Provenance: each value below was estimated by a machine-learned model emulating the named method, and none was calculated or measured. Some random noise has been added.

Evaluating the binding energy (positive if they attract) (between neutral defects) for the complex formed by a Pd substitutional on Ce and a F substitutional on O in ceria (CeO2) with ML-HSE06 hybrid DFT gives 1.4 eV.
Entry for a film of Pd(001) on W2C(111) (ζ-Fe2N structure) with 3.1e14 chlorine atoms per square centimetre at the interface (remark: not checked against measurements): ML-r2SCAN meta-GGA separation energy per unit area (after relaxation, impurity kept on the side that minimizes the energy) = 1.5 J m-2.
For the binding energy E_b for neutral defects (positive if bound) of a pair made of substitutional carbon and an interstitial hafnium atom in germanium, ML-HSE06 hybrid DFT yields 1.22 eV.
Going by ML-HSE06 hybrid DFT, the pairing energy (neutral defects, > 0 is attractive) for the complex formed by a F-for-Si substitution and the Co interstitial (F_Si–Co_i) in zincblende Si0.5Ge0.5 (No. 216, an ordered alloy) should be 2.25 eV.
For reference, the ML-r2SCAN meta-GGA interfacial segregation energy (energy at the preferred interface site, taking the semiconductor interior as zero) for substitutional beryllium at the interface of Ge(110) with an overlayer of CaGe (remark: an idealized interface) is -0.4 eV.
ML-HSE06 hybrid DFT | the V<sub>Hf</sub>–Au<sub>Hf</sub> pair in ordered Hf<sub>0.5</sub>Zr<sub>0.5</sub>O<sub>2</sub> (Pc, atomically ordered alloy) | binding energy E<sub>b</sub> for neutral pair from neutral constituents (positive = bound) | about 0.7 eV
